Properties predicted by machine learning for materials that may not exist (not simulated directly).

ML-r2SCAN run on Ti₂Ru₃Ge in P6₃/mmc, hexagonal finished: spectral reflectance R(λ) at 450 nm = 60.9 %
ML-r2SCAN run on ZrPd2Zn in Pmmn finished: spectral reflectance R(λ) at 450 nm = 47.5 %